ML-HSE06 gives a-Mg0.56Al0.28Si0.16O1.3 (remark: a learned potential made the glass) a predicted gap with tail states of 4.9 eV.
ML-r2SCAN predicts that an isolated Co impurity in Sn in Fd-3m has a heat of solution from its element of 2.1 eV.